Surrogate-model predictions

compound, theory, remark, work of separation W_sep [J/m^2]
R-3m Bi(01-12) on Fm-3m LaN(100), ML-estimated r2SCAN+rVV10, this method failed a lab check: work of separation, 0.87
Th(100) [Fm-3m] grown on Nb₃Sn(100) [Pm-3n], ML-estimated r2SCAN+rVV10, -, 2.94
MoB₂(01-12) [R-3m] grown on Nb₅Si₃(110) [I4/mcm], ML-estimated r2SCAN+rVV10, -, 5.04
TiRu(110) [Pm-3m] grown on RuO₂(110) [P4₂/mnm], ML-estimated r2SCAN+rVV10, -, 4.71